A machine-learned model estimated all of the following values to approximate the stated functional; they are not calculations or measurements. Some random noise has been added.

Within ML-HSE06, the complex binding energy (energy cost of separating the pair) for neutral pair from neutral constituents for interstitial Na next to interstitial Sc in diamond cubic Si (Fd-3m) comes to 0.86 eV.
In the ML-HSE06 description of nitrogen at an interstitial site added to a vacancy with four Te on neighbouring lattice sites in silicon (remark: all defects neutral), the interstitial-to-cluster binding energy is 1.50 eV.
ML-HSE06 | a vacancy whose nearest neighbours include two Bi and one B in α-germanium | total binding energy (energy released on assembling the neutral cluster from isolated neutral defects) | 3.08 eV
When a Fe_Ge-Sr_Si pair in zinc-blende SiGe (F-43m, atomically ordered alloy) is treated with ML-HSE06, the binding energy (positive if they attract) (between neutral defects) is about 2.1 eV.
In the case of the complex formed when a single chromium interstitial joins a single Zn4V defect in diamond-cubic Ge (Fd-3m), the interstitial binding energy (relative to the existing neutral cluster and a distant neutral interstitial, positive if bound) from ML-HSE06 is about 1.9 eV.
When the complex formed when an extra copper atom between lattice sites joins the vacancy-dopant cluster CV in diamond cubic Si (Fd-3m) is treated with ML-HSE06, the neutral-interstitial binding energy is about 4.3 eV.
With exchange and correlation described by ML-HSE06, the total complex binding energy (summed formation energies of the neutral constituents minus that of the neutral cluster) for a vacancy whose nearest neighbours include two B and two C in diamond-cubic Ge (Fd-3m, #227) is 0.5 eV.
The binding energy Eb (energy released on pairing) for neutral defects for a complex of a substitutional gold impurity and the carbon interstitial in Si, according to ML-HSE06, is about 0.6 eV.
The ML-HSE06 result for the binding energy of the complex for neutral pair from neutral constituents (isolated defects minus complex) of Bi on Si's site next to interstitial Na in diamond cubic Si (Fd-3m) is 0.30 eV.
